interface of PbSnO3 with Pb0.5Ba0.5SnO3, pseudomorphic on SrSn0.75Ti0.25O3(001) by an ML model of a dielectric-dependent hybrid + SOC (remark: this method failed a lab check) -> valence band lineup (PbSnO3 measured from Ba0.5Pb0.5SnO3) 0.48 eV